Machine-learning estimates, not calculations

We ran ML-predicted HSE06 on Zr at a site normally held by Hf directly beside Mn at a site normally held by Hf in monoclinic HfO2 (space group P21/c) and found that its binding energy (attraction positive) for Mn_Hf(-2) + Zr_Hf(0) → Mn_Hf–Zr_Hf(-2) is 0.06 eV.

We ran ML-HSE06 on substitutional Be on the Al sublattice paired with a Co_i interstitial in α-Al2O3 and found that its binding energy of the complex formed via Be_Al(0) + Co_i(+2) → Be_Al–Co_i(+2) is 1.98 eV.

We ran estimated r2SCAN on the Te interstitial carrying total charge +2 in SrTiO3 (tetragonal) and found that its diffusion barrier is 1.25 eV.

We ran ML-HSE06 on Bi on Si's site next to interstitial C in 4H-SiC (space group P63mc) and found that its pair binding energy (Bi_Si(-1) + C_i(-1) → Bi_Si–C_i(-2)) is 0.7 eV.

When the +1 state of Ti interstitial in wurtzite AlN is calculated with surrogate r2SCAN, the migration enthalpy is 2 eV.

We ran estimated HSE06 on the Cl interstitial with the Ca_Y substitutional defect as its nearest neighbour in cubic Y2O3 (space group Ia-3) and found that its pair binding energy (Ca_Y(-1) + Cl_i(0) → Ca_Y–Cl_i(-1)) is 0.36 eV.

We ran ML-predicted HSE06 on the nearest-neighbour pair of Li at a site normally held by Ga and Ti occupying one In site in InGaZnO4 (space group P2/m) (an ordered alloy) (remark: shallow levels aren't counted) and found that its ε(0/-1) measured down from the conduction band edge is 2.16 eV.

We ran surrogate HSE06 on the Si_B substitutional defect and Nb at a site normally held by B on neighbouring sites in bulk hexagonal BN and found that its binding energy (positive if they attract) (Nb_B(+2) + Si_B(+1) → Nb_B–Si_B(+3)) is -1.42 eV.

We ran ML-estimated HSE06 hybrid DFT on Se on Si's site next to interstitial vanadium (V, which isn't a vacancy) in diamond cubic Si (space group Fd-3m) (remark: shallow levels aren't counted) and found that its (2+/1+) CTL above the VBM is 0.12 eV.

We ran ML-predicted HSE06 on a complex of Lu replacing a Ga atom and a Li_i interstitial in zinc-blende GaAs and found that its defect-pair binding energy for Lu_Ga(0) + Li_i(+1) → Lu_Ga–Li_i(+1) is 0.09 eV.

When Te substituting for Ge directly beside Cl at an interstitial site in diamond-cubic Ge (space group Fd-3m) is calculated with surrogate HSE06, the neutral binding energy is 0.73 eV.

When an empty O lattice site and Ni at an interstitial site on neighbouring sites in rutile TiO2 is calculated with surrogate HSE06, the fixed-charge binding energy (q = +4) is 0.17 eV.

We ran ML-estimated HSE06 on the Re_In-Ta_In complex in cubic InP (space group F-43m) and found that its charge-neutral pair binding energy is 0.32 eV.

When the nearest-neighbour pair of one Be atom in an interstitial position and substitutional B on the Mg site in MgO (space group Fm-3m) is calculated with ML-estimated HSE06, the charge-neutral pair binding energy is 3.31 eV.

We ran ML-HSE06 on a complex of Sn on the Si sublattice and substitutional S on the O site at nearest-neighbour separation in zircon-type ZrSiO4 (remark: shallow levels aren't counted) and found that its ε(+4/+2) above the valence band maximum is 1.01 eV.

When Ta on the Ga sublattice with an extra Mn atom between lattice sites as its nearest neighbour in wurtzite GaN (space group P63mc) is calculated with surrogate HSE06, the energy gain upon Ta_Ga(+2) + Mn_i(0) → Ta_Ga–Mn_i(+2) is 0.4 eV.

When Ba substituting for Zr and the Cu_i defect on neighbouring sites in monoclinic ZrO2 is calculated with estimated HSE06, the reaction energy gain for Ba_Zr(-2) + Cu_i(-1) → Ba_Zr–Cu_i(-3) is 0.17 eV.

We ran ML-r2SCAN on Ta_i, q = +3 in Sc2O3 (space group Ia-3) (bixbyite) and found that its migration barrier is 2.25 eV.

We ran ML-predicted HSE06 on the first-neighbour pair formed by the Na_i defect and the Ta_Ga substitutional defect in beta-Ga2O3 (remark: shallow levels aren't counted) and found that its +3/+2 level, VBM-referenced is 2.96 eV.

We ran ML-predicted HSE06 on Sn at a site normally held by Si next to Al substituting for Si in β-Si3N4 and found that its complex binding energy with E_F at the valence band's top is 0 eV.

We ran ML-HSE06 on the 0 state of W_i in BeO (space group P63mc) (wurtzite) and found that its kinetic barrier to long-range diffusion is 1.99 eV.

We ran estimated HSE06 on a complex of the K interstitial and substitutional Na on the Cd site at nearest-neighbour separation in cubic CdTe and found that its binding energy (positive if they attract) (Na_Cd(-1) + K_i(+1) → Na_Cd–K_i(0)) is 0.47 eV.

When Ca on Ge's site next to F on O's site in quartz-type GeO2 is calculated with surrogate HSE06, the complex binding energy for total charge +2 is 1.26 eV.

When a substitutional vanadium atom next to a substitutional Pd atom in diamond (C) is calculated with estimated HSE06, the E$_{bind}$ for Fermi level at the conduction band minimum (> 0 is attractive) is 1.36 eV.